{"formula": "As4 Ba3 Ga2", "sg": "C2/c", "case": "vacancy-mediated As self-diffusion, ion charge: -3, path: the easiest", "xc": "ML-r2SCAN+rVV10 on a learned potential's paths", "migration barrier [eV]": 0.89}
{"formula": "Ge3 Sn7", "sg": "I4/mmm", "case": "diffusion of interstitial Sn, path: the easiest", "xc": "ML-r2SCAN on a learned potential's paths", "migration barrier [eV]": 0.18}
{"formula": "Ca1 Cd7 Te8", "sg": "R3", "case": "diffusion of interstitial Te, path: the easiest", "xc": "ML-r2SCAN+rVV10 on a learned potential's paths", "migration barrier [eV]": 0.25}
{"formula": "N8 Y1 Zr5", "sg": "C2", "case": "vacancy-mediated N self-diffusion, path: the easiest", "xc": "ML-r2SCAN on a learned potential's paths", "migration barrier [eV]": 1.28}
{"formula": "Ga1 O6 Y3", "sg": "R-3", "case": "vacancy-mediated O self-diffusion, ion charge: -2, path: the easiest", "xc": "ML-r2SCAN on a learned potential's paths", "migration barrier [eV]": 0.84}
{"formula": "Ca1 O1", "sg": "Pbcm", "case": "vacancy-mediated Ca self-diffusion, ion charge: 2, path: the easiest", "xc": "ML-r2SCAN+rVV10 on a learned potential's paths", "migration barrier [eV]": 1.12}
{"formula": "Bi2 Mg1 O6 Pb1", "sg": "R3", "case": "diffusion of interstitial Bi, ion charge: 2, path: the easiest", "xc": "ML-r2SCAN on a learned potential's paths", "migration barrier [eV]": 0.70}
{"formula": "Au2 Cu1 O4", "sg": "P4/ncc", "case": "vacancy-mediated O self-diffusion, ion charge: -2, path: the easiest", "xc": "ML-r2SCAN on a learned potential's paths", "migration barrier [eV]": 1.29}
{"formula": "Ag1 Mg2 Sc1 Se4", "sg": "I-42m", "case": "vacancy-mediated Ag self-diffusion, ion charge: 1, path: the easiest", "xc": "ML-r2SCAN+rVV10 on a learned potential's paths", "migration barrier [eV]": 0.91}
{"formula": "ZnSe", "sg": "P63mc", "case": "Zn migration by the vacancy mechanism, charge: 2, path: the easiest", "xc": "ML-r2SCAN+rVV10 on a learned potential's paths", "migration barrier [eV]": 1.15}
{"formula": "Ga3 In1 N4", "sg": "Cm", "case": "vacancy-mediated In self-diffusion, ion charge: 3, path: the easiest", "xc": "ML-r2SCAN on a learned potential's paths", "migration barrier [eV]": 1.23}
{"formula": "Al1 Cu2 La5", "sg": "I4/mcm", "case": "vacancy-mediated La self-diffusion, path: the easiest", "xc": "ML-r2SCAN on a learned potential's paths", "migration barrier [eV]": 0.35}
{"formula": "Co1 S8 Ta8", "sg": "Pnma", "case": "vacancy-mediated S self-diffusion, path: the easiest", "xc": "ML-r2SCAN on a learned potential's paths", "migration barrier [eV]": 2.55}
{"formula": "schafarzikite-type ZnSb2O4", "case": "vacancy-mediated Zn self-diffusion, ion charge: 2, path: the easiest", "xc": "ML-r2SCAN+U on a learned potential's paths", "migration barrier [eV]": 0.91}
{"formula": "Ba1 O6 Ta2", "sg": "C2221", "case": "vacancy-mediated O self-diffusion, ion charge: -2, path: the easiest", "xc": "ML-HSE06 on a learned potential's paths", "migration barrier [eV]": 0.86}
{"formula": "NaVO3", "sg": "R-3", "case": "Na migration by the interstitial mechanism, charge: 1, path: the easiest", "xc": "ML-r2SCAN on a learned potential's paths", "migration barrier [eV]": 0.37}